Estimates, from a fitted model

For each compound: ML-estimated elastic constant c12 [GPa]; ML-estimated highest optical phonon frequency [cm⁻¹]; ML-estimated energy of formation [eV/atom]
Fe0.92Ni0.08 is 130, 314, 0.00
Rb3Yb2Br9 is 7.2, 184, -2.10
Ti1.57V0.43O3 (R-3c) is 142, 663, -3.08
Ti5B2O is 104, 692, -1.23
ordered Ge1.5Si1.5BO6 (Ia-3d) is 56, 1176, -2.46
PdFeO2 is 123, 685, -1.14
Ta0.9Ni0.1 is 153, 203, -0.06
Ta0.97Zr0.03B1.97 is 135, 820, -0.68
Cu0.98Au0.02 is 123, 256, -0.01
Mo0.33Pd0.67 is 189, 223, -0.09
Ta3Pd is 116, 232, -0.19
Hf0.88Y0.12O1.909 is 140, 774, -3.86
Ca6C6Cl7 is 21.2, 1400, -1.56
CaCu3Ti3.8Fe0.2O12 is 130, 758, -2.56
Y4Si3 is 34.2, 330, -0.85
Ta0.15W0.85 is 199, 229, -0.08
DySbPd3 is 106, 208, -0.91
KNaSeO4 is 22.0, 917, -1.61
Gd0.01La1.99Hf2O7 is 119, 747, -3.92
MoC is 225, 591, -0.19
InAsS4 is 3.72, 421, -0.35
Fe0.186La0.744O is 86, 505, -3.18
Zr1.1Cr1.9 (Fd-3m) is 87, 317, -0.01
F2 is 3.57, 1108, -0.22